Neural-network predictions for possibly hypothetical materials:

When hexagonal InGaO3 (10-12) deposited on SnSe (010) (Cmcm) is calculated with ML-r²SCAN+rVV10 with HSE06 band edges, the VBM of InGaO3 relative to SnSe is -3.7 eV.

When monoclinic Cu2SiSe3 (010) deposited on trigonal Sm2O2Se (01-11) is calculated with ML-r²SCAN+rVV10 with HSE06 band edges (remark: 4f levels left out), the VBM of Cu2SiSe3 relative to Sm2O2Se is 0.9 eV.

When P-3m1 TiS2(0001) on R-3m LaCuO2(11-20) is calculated with ML-r²SCAN+rVV10 with HSE06 band edges, the VBM of TiS2 relative to LaCuO2 is 0.5 eV.

When monoclinic In6S7 (101) deposited on cubic Ba2MgWO6 (100) is calculated with ML-r²SCAN+rVV10 with HSE06 band edges, the VBM of In6S7 relative to Ba2MgWO6 is 2.8 eV.

When hexagonal BaAgSb (0001) deposited on monoclinic TaON (100) is calculated with ML-r²SCAN+rVV10 with HSE06 band edges, the VBM of BaAgSb relative to TaON is 3.1 eV.

We ran ML-r²SCAN+rVV10 with HSE06 band edges on cubic ZnAl2O4 (111) deposited on cubic GaAs (111)B, fit 2 and found that its VBM of ZnAl2O4 relative to GaAs is -3.0 eV.

When monoclinic TiS3 (001) deposited on cubic PbS (100) is calculated with ML-r²SCAN+rVV10 with HSE06 band edges, the VBM of TiS3 relative to PbS is -1.0 eV.

We ran ML-r²SCAN+rVV10 with HSE06 band edges on orthorhombic LaYO3 (100) deposited on cubic BaSnO3 (100), fit 3 and found that its VBM of LaYO3 relative to BaSnO3 is 0.5 eV.